Compound & Space group & Method & Formation energy per atom including spin-orbit coupling [eV atom⁻¹] \\
\hline
MgIr$_2$In$_3$ intermetallic & Cmmm & ML-r2SCAN meta-GGA & -0.27 \\